LaPSe in Pnma | ML-HSE | predicted energy band gap: 0.68 eV
KCaSb in P-62m | ML-HSE | predicted energy band gap: 1.77 eV
K3Rb3Li2Ir4O12 in C2/c | ML-HSE | predicted energy band gap: 1.66 eV
Ca2BiGaTe5 in Cmc2_1 | ML-HSE | predicted energy band gap: 1.22 eV
Ti3SiSnPbSe6O4 in R3 | ML-DD-r2SCANH with spin-orbit coupling | predicted energy band gap: 1.70 eV
FrNb(PO4)2 in P2_1 | ML-HSEsol | predicted energy band gap: 4.78 eV
C4H16ClP8NpO6 in C2/c | ML-HSE | predicted energy band gap: 3.50 eV
La2SnSe5 in Pbam | ML-HSEsol | predicted energy band gap: 0.07 eV
Ce4Ti3S12 in P-1 | ML-HSE | predicted energy band gap: 0.93 eV
FrK2VBr8 in P2/m | ML-HSE | predicted energy band gap: 0.80 eV
Gd2SI2 in R-3m | ML-HSE | predicted energy band gap: 0.00 eV
Li3Mg2NpSe6 in C2/m | ML-HSE | predicted energy band gap: 1.31 eV
Ca3Sc4Ta3AlCo6Sb10 in P1 | ML-HSE | predicted energy band gap: 0.89 eV
Na2HgZnF8 in P6_3/mmc | ML-HSE | predicted energy band gap: 0.80 eV
Mo2TeBr2 in Cmcm | ML-HSE | predicted energy band gap: 1.12 eV
CaLaSi4N7 in P6_3mc | ML-GW (G₀W₀@r2SCAN) | predicted energy band gap: 4.44 eV
PrHfF7 in Pm | ML-HSE (remark: 4f levels left out) | predicted energy band gap: 9.22 eV
Al4VIn3Fe5 in F-43m | ML-HSE | predicted energy band gap: 0.00 eV
schafarzikite-type MgSb2O4 | ML-G0W0 with spin-orbit coupling | predicted energy band gap: 4.24 eV
C10H11N3OS in P-1 | ML-HSE | predicted energy band gap: 3.63 eV
LiAsSeS in Pm | ML-HSE | predicted energy band gap: 0.63 eV
Ag4ScRh3O12 in C2/m | ML-HSE | predicted energy band gap: 0.00 eV
KUVO6 in Imma | ML-HSE | predicted energy band gap: 3.43 eV
Ag2RhSiSe5 in P2_1/m | ML-HSE | predicted energy band gap: 0.00 eV